Surrogate-model predictions

germanium, +2 state of interstitial Te by ML-r2SCAN => migration barrier 1.47 eV
zinc-blende AlAs, B_Al-V_Al pair carrying total charge -3 by surrogate HSE06 => migration energy 2.18 eV
wurtzite ZnO, Mg on the Zn sublattice paired with the C_i defect at nearest-neighbour distance by estimated HSE06 => complex binding energy for total charge +2 0.07 eV
hexagonal La2O3 in P-3m1, complex of a Cl interstitial and an extra, interstitial Cr atom by ML-predicted HSE06 => neutral-state association energy 1.7 eV
ferroelectric orthorhombic HfO2, substitutional Ta on the Hf sublattice beside an Ag atom occupying a Hf site by surrogate HSE06 (remark: shallow levels aren't counted) => +2/+1 transition level relative to the CBM (downward) 5.64 eV
diamond cubic Si in Fd-3m, Au_Si-Pd_Si complex by ML-HSE06 (remark: shallow levels aren't counted) => thermodynamic 0/-1 level above the valence band 0.6 eV
SiC in F-43m, F atom at an interstitial site carrying total charge +1, 3C by surrogate r2SCAN => migration enthalpy 2.4 eV
ZnSe in F-43m, migration of interstitial scandium, zinc-blende, charge +3 by ML-predicted r2SCAN => diffusion barrier 1.28 eV
cubic Y2O3, lithium on the yttrium site paired with an O_i interstitial by estimated HSE06 => binding energy with pair and constituents neutral 1.66 eV
bixbyite In2O3, nearest-neighbor pair of a V_In vacancy and S on the O site by ML-estimated HSE06 (remark: shallow levels aren't counted) => ε(+5/+3) − E_V 1.4 eV
beta-Si3N4, carbon at a nitrogen site paired with substitutional magnesium on the silicon sublattice by ML-HSE06 (remark: shallow levels aren't counted) => E_C − ε(+1/0) 4.55 eV
2H-MoS2, Al_Mo-Cl_S pair by ML-predicted HSE06 => binding energy (Fermi level at the conduction band's bottom) 1.15 eV
monoclinic ZrO2, substitutional Li on the Zr sublattice paired with a vacancy on the Zr site by ML-estimated HSE06 (remark: shallow levels aren't counted) => transition level above valence band (0/-1) 1.03 eV
GeO2, S_O bound to a nearest-neighbour O vacancy in the +2 charge state, rutile by ML-r2SCAN => migration enthalpy 2.51 eV
wurtzite AlN, O at a site normally held by N immediately neighbouring Co at an interstitial site by ML-HSE06 => binding energy (positive if they attract) (O_N(-1) + Co_i(0) → O_N–Co_i(-1)) 1.2 eV
bixbyite scandia, vanadium at an interstitial site adjacent to a lithium-for-scandium substitution by estimated HSE => complex binding energy for (Li_Sc-vanadium_i)[+] formed from Li_Sc[2-] + vanadium_i[3+] (energy cost of separating the pair) 2.83 eV